Values estimated by a neural network for materials that may not exist.

orthorhombic Lu2O2(CO3) (Cmcm) (temperature: 300) was studied in ML-DFT-r2SCAN, where its κL (avg., isotopically pure, 300 K, r2SCAN-BTE) equals 3.8 W/m·K.
tetragonal In29N35 (I4/m) was studied in ML-DFT-r2SCAN, where its formation energy from the elements equals 0.11 eV atom⁻¹.